Machine-learning estimates, not calculations

film of HfGe2 (010) on rhombohedral GeTe (11-20) by ML-estimated r2SCAN+rVV10 (remark: this method failed a lab check: work of separation) => separation work 1.44 J/m2
film of CaHCl (001) on CaWO4 (001) by ML-estimated r2SCAN+rVV10 => separation work 0.67 J/m2
Fm-3m Co2MnSi(110) on Pnma CaZrO3(010) by ML-estimated r2SCAN+rVV10 (remark: this method failed a lab check: work of separation) => separation work 1.39 J/m2
Pm-3m MgAu(110) on Pnma Pd3B(001) by ML-estimated r2SCAN+rVV10 => separation work 2.69 J/m2
film of Pd (110) on RaF2 (111) by ML-estimated r2SCAN+rVV10 (remark: this method failed a lab check: work of separation) => separation work 1.51 J/m2
film of HoS (100) on LiGa (100) by ML-estimated r2SCAN+rVV10 => separation work 1.12 J/m2
film of FePt (100) on Ti3Se4 (10-10) by ML-estimated r2SCAN+rVV10 => separation work 2.68 J/m2
Ce (001) in contact with Ta-terminated Ta2N (10−11) (ε-Fe2N structure) by ML-estimated r2SCAN+rVV10 (remark: this method has passed no lab check, and failed one on pairs that react) => ideal work of separation (W_sep) 3.77 J/m2
Fm-3m Pt(111) on Pm-3m PrMg(110) by ML-estimated r2SCAN+rVV10 => separation work 4.14 J/m2
film of Pt2B (10-10) on Be (0001) by ML-estimated r2SCAN+rVV10 => separation work 3.45 J/m2
Fm-3m TiN(100) on R-3c LaCuO3(11-20) by ML-estimated r2SCAN+rVV10 => separation work 3.64 J/m2
Pn-3m Ag2O(110) on P-4m2 AlInAs2(100) [zincblende (110)] by ML-estimated r2SCAN+rVV10 => separation work 1.94 J/m2
film of ZrN (100) on hexagonal MoS2 (0001) by ML-estimated r2SCAN+rVV10 (remark: this method failed a lab check: work of separation) => separation work 1.11 J/m2
film of PdGa (110) on NaLuS2 (0001) by ML-estimated r2SCAN+rVV10 (remark: this method failed a lab check: work of separation) => separation work 0.87 J/m2
film of La2GeI2 (0001) on Sc2O2S (0001) by ML-estimated r2SCAN+rVV10 => separation work 0.2 J/m2
Na (110) in contact with WB (110) (α-MoB structure) by ML-estimated r2SCAN+rVV10 (remark: this method has passed no lab check, and failed one on pairs that react) => ideal work of separation (W_sep) 1.49 J/m2
film of TbZn (111) on Pt (111) by ML-estimated r2SCAN+rVV10 => separation work 4.6 J/m2
film of TiRu (110) on Y2O3 (110) by ML-estimated r2SCAN+rVV10 (remark: this method failed a lab check: work of separation) => separation work 1.81 J/m2
film of Rh (110) on Ba2SnO4 (001) by ML-estimated r2SCAN+rVV10 (remark: this method failed a lab check: work of separation) => separation work 1.02 J/m2
film of Pd (111) on Li3N (11-20) by ML-estimated r2SCAN+rVV10 (remark: this method failed a lab check: work of separation) => separation work 2.51 J/m2
film of BaZnO2 (0001) on MgNb2O6 (100) by ML-estimated r2SCAN+rVV10 => separation work 1.87 J/m2
film of InS (101) on BaCu2S2 (100) by ML-estimated r2SCAN+rVV10 => separation work 0.97 J/m2
film of ZnO (10-10) on TeO3 (01-12) by ML-estimated r2SCAN+rVV10 => separation work 1.65 J/m2
film of LaH2 (111) on NdOBr (001) by ML-estimated r2SCAN+rVV10 (remark: this method failed a lab check: work of separation) => separation work 0.48 J/m2
film of Ti3AlC (111) on KZnF3 (110) by ML-estimated r2SCAN+rVV10 (remark: this method failed a lab check: work of separation) => separation work 1.93 J/m2
R-3m PtCoO2(0001) on I41/amd Sn(100) by ML-estimated r2SCAN+rVV10 => separation work 4.18 J/m2
Pm-3n Mo3Si(100) on R-3m Cs2O(0001) by ML-estimated r2SCAN+rVV10 (remark: this method failed a lab check: work of separation) => separation work 0.71 J/m2
Fd-3m MgCu2(111) on Cmcm CrB(021) by ML-estimated r2SCAN+rVV10 => separation work 4.67 J/m2
film of Co2B (211) on Ti (0001) by ML-estimated r2SCAN+rVV10 => separation work 5.34 J/m2
film of Pt3Ge (101) on BeO (0001)A by ML-estimated r2SCAN+rVV10 (remark: this method failed a lab check: work of separation) => separation work 1.32 J/m2
Li (110) in contact with CaCO3 (10−14) (calcite structure) by ML-estimated r2SCAN+rVV10 (remark: this method failed a lab check: a work of adhesion's change between two substrates) => ideal work of separation (W_sep) 0.73 J/m2
Al(001) on TaC(001) (rock salt structure) by ML-estimated r2SCAN+rVV10 (remark: this method has passed no lab check, and failed one on pairs that react) => ideal work of separation (W_sep) 1.73 J/m2